Note: every value here is a machine-learned estimate of the named method's result; none was calculated or measured. Some random noise has been added.

The Eb (positive means attraction) for neutral pair from neutral constituents for Br on C's site next to interstitial vanadium in C (Fd-3m), according to estimated HSE06, is 2.6 eV.
If estimated HSE06 is used for a pair made of the In vacancy and interstitial Mn in CuAu-type In0.5Ga0.5As (ordered mixed crystal), the resulting E_b (neutral pair from neutral constituents, > 0 is attractive) is 3.11 eV.
With the estimated HSE06 functional, the complex binding energy (positive means attraction) for neutral defects for the silver–lanthanum complex (Ag(Si)–La(Si)) in hafnon (hafnium silicate) works out to about 1.00 eV.
The estimated HSE06 binding energy Eb (> 0 is attractive) for neutral defects for a substitutional Na impurity at the Mo site neighboring a substitutional vanadium impurity at the Mo site in molybdenite (moly disulfide) (P63/mmc, No. 194) is 0.5 eV.
The estimated HSE06 E_b (energy released on pairing) for neutral pair from neutral constituents for the carbon-nitrogen pair (C_O–N_O) in monoclinic ZrO2 (P21/c, #14) is about 1.7 eV.
Estimated HSE06 | the Ru_i-Ag_i associate in corundum (aluminum(III) oxide) | binding energy of the complex (> 0 is attractive) for neutral pair from neutral constituents | 0.20 eV
For Cu on Ce's site next to Y on Ce's site in fluorite CeO2, estimated HSE06 gives the binding energy Eb (neutral pair from neutral constituents, energy cost of separating the pair) as about -0.02 eV.
This section concerns substitutional Fe on the W site in the first coordination shell of As substituting for S in single-layer WS₂, whose complex binding energy (sum of the two neutral formation energies minus that of the neutral pair) in estimated HSE06 is about 1.0 eV.
The estimated HSE06 value of the E_bind (neutral pair from neutral constituents, isolated defects minus complex) for Au on Hf's site next to P on Hf's site in HfSiO4 (I41/amd) is 4.9 eV.
The complex binding energy for neutral pair from neutral constituents (energy cost of separating the pair) obtained with estimated HSE06 for Si on Te's site next to interstitial F in ZnTe (F-43m) is about 2.3 eV.
Estimated HSE06 pair binding energy (> 0 is attractive) for neutral pair from neutral constituents for interstitial W paired with a Mo substitutional on B in hexagonal BN: 1.35 eV.
Note that the estimated HSE06 binding energy E_b (> 0 is attractive) for neutral defects for the complex formed by a vanadium interstitial and an arsenic-for-lanthanum substitution in rhombohedral LaAlO3 (R-3c) is 3.8 eV.
Q: What is the estimated HSE06 pair binding strength (energy by which the neutral pair lies below its separate neutral constituents) for an added Na atom on top of the layer and P occupying one W site side by side in single-layer WS₂? A: about 2.4 eV.
This section concerns Hf on Zn's site next to Li on Zn's site in ZnTe (F-43m), whose binding energy for neutral defects (positive = bound) in estimated HSE06 is 2.5 eV.
Applied to a Mo self-interstitial complexed with an interstitial Ru atom in 2H-MoS₂ (P6₃/mmc), estimated HSE06 gives the E_bind (positive if bound) for neutral pair from neutral constituents as about 1.4 eV.
For the association energy (positive if bound) for neutral defects for interstitial Ag next to interstitial Sc in zinc-blende AlAs (F-43m), the estimated HSE06 value is about 0.6 eV.
The short answer is that the estimated HSE06 pairing energy (positive = bound) for neutral defects for the complex formed by a vacancy on the oxygen sublattice and a palladium interstitial defect in cubic diindium trioxide is 2.4 eV.
